To the reader: each result here is what a machine-learned model estimates the named functional would give, not a calculation or measurement. Some random noise has been added.

The table lists the surrogate r2SCAN interfacial dopant segregation energy for B on a host lattice site at the buried interface of amorphous Lu0.8Ti0.2O1.6-covered Si(001) (remark: an idealized interface; a learned potential made the glass) as -0.5 eV.
When Mn at an interstitial site placed at the WB-on-Si(110) interface (remark: an idealized interface) is treated with surrogate r2SCAN, the segregation energy (best interface site versus semiconductor bulk, negative values favour pile-up) is -2.6 eV.
In this work, the interfacial segregation energy (energy at the preferred interface site, taking the semiconductor interior as zero) for Be substituting for Ge at the interface between TiSi (FeB type) and Ge(111) (remark: an idealized interface) at the surrogate r2SCAN level is -1.0 eV.
Question: For Ir (fcc) on Si(001) with Zn at a site normally held by Si at the interface (remark: an idealized interface), what is the interface segregation energy (referenced to the dopant inside the semiconductor, negative if the best interface site attracts it) in surrogate r2SCAN? Answer: -1.71 eV.
The predicted segregation energy per dopant atom for interstitial Ni at the plane of contact between Pd2Ge (Fe2P type) and Ge(111) (remark: an idealized interface), using surrogate r2SCAN, is -2.01 eV.
For a single Ru interstitial at the interface between Lu and Si(110) (remark: an idealized interface), surrogate r2SCAN gives the interface segregation energy as -3.33 eV.
Result for interstitial Cr at the boundary between Ge(001) and a film of NiSi (MnP type) (remark: an idealized interface), surrogate r2SCAN level, interface segregation energy (lowest-energy interface site minus semiconductor bulk site): -2.2 eV.
If you need the best-site segregation energy (interface minus semiconductor interior) for an interstitial O atom at an interface site in the amorphous Ga2O3/Si(001) stack (remark: an idealized interface; a learned potential made the glass), surrogate r2SCAN gives -1.41 eV.
The surrogate r2SCAN result for the interface segregation energy (lowest-energy interface site minus semiconductor bulk site) of one Bi atom in place of a host Ge atom at the interface that Ge(110) forms with VGe2 (CrSi2 type) (remark: an idealized interface) is -1.4 eV.
